| crystal | symmetry | system | theory | WF [eV] |
|---|---|---|---|---|
| Ge5CuSn3 | P63/mcm | (10-12) surface | ML-r²SCAN | 4.42 |
| CsSc4VO2Te2 | No. 164 | (0001) surface plane | ML-r²SCAN | 1.80 |
| Ti3Be2W3N4 | No. 8 | (11-2) surface plane | ML-r²SCAN | 3.86 |
| CaIrAu2 | Cmcm | (112) surface | ML-r²SCAN | 4.08 |